# Learned estimates of DFT results for known or invented materials

ML-HSE06 run on tetragonal CuHfRu2 (space group P4/mmm) finished: predicted band gap = 0.00 eV
ML-r2SCAN+U run on rhombohedral SrNiSe2O8 (space group R-3), T = 300 K finished: isotopically pure lattice thermal conductivity = 1.65 W/(m K)
ML-r2SCAN run on hexagonal Pd6Si2B (space group P-62m) finished: plasma frequency = 4.59 eV
ML-HSE06 with spin-orbit coupling run on rhombohedral In2Na2TeSe2 (space group R-3m) finished: predicted band gap = 1.09 eV